ML-r²SCAN and HSE06 predicts that La2Fe2Cu2P3O16 (I4/mmm, no. 139) has an ε(0) of 13.1.

ML-DFT-r2SCAN gives the ZrW2/ZnS(110) contact a specific interfacial energy of 0.28 J/m².

ML-DFT-r2SCAN predicts that the (110) LaYAl5Zn6Ag surface (P-4, no. 81) has a surface energy of 1.12 J/m².

ML-HSE06 + SOC predicts that AlAs0.8125P0.1875/Zn0.125Mg0.875S0.0625Se0.9375 on Al0.25Ga0.75P(001) (remark: this method failed a lab check) has a band offset CBM(Zn0.125Mg0.875S0.0625Se0.9375) − CBM(AlAs0.8125P0.1875) of 0.15 eV.

ML-DFT-r2SCAN predicts that W2Au3P5 (P21/m, no. 11) has an intrinsic resistivity at 300 K of 53 μΩ-cm.

ML-r²SCAN with hybrid band edges gives the InAs–a-Ba0.7Al0.3O1.15 interface (remark: a learned potential made the glass; this method failed a lab check) a band offset CBM(Ba0.7Al0.3O1.15) − CBM(InAs) of 2.96 eV.

ML-DFT-HSE06 gives the (114) CuTlSiS4 surface (I-4, no. 82) (from the bulk band edges) an ionization potential of 6.50 eV.

ML-DFT-r2SCAN predicts that ThCo2 (P63/mmc, no. 194) has an intrinsic resistivity at 300 K of 61 μΩ-cm.

ML-DFT-r2SCAN predicts that SrB2O4 (strontium metaborate) (R3c, no. 161) (remark: without LO-TO splitting) has a highest Γ-point phonon frequency of 1491 cm-1.

ML-DFT-r2SCAN gives SrAu3In4 (P4/mmm, no. 123) an estimated band-gap energy of 0.00 eV.

ML-DFT-r2SCAN predicts that the a-Al2O3–largely disordered ZrY interface (remark: a learned potential made the glass; this method failed a lab check) has an effective work function (EWF) of 3.35 eV.

ML-DFT-HSE06 gives Y6GaSe3S2 (C2/m, no. 12) an estimated band-gap energy of 0.00 eV.